Machine-learning estimates, not calculations

{"compound": "diamond-cubic germanium", "system": "Ga interstitial migration, q=-1", "method": "ML-estimated r2SCAN meta-GGA", "migration barrier [eV]": 0.85}
{"compound": "zinc-blende GaP", "space_group": "F-43m", "system": "As on Ga's site next to N on P's site", "method": "surrogate HSE06 hybrid DFT", "binding energy (positive if they attract) (As_Ga(+2) + N_P(0) → As_Ga–N_P(+2)) [eV]": -0.25}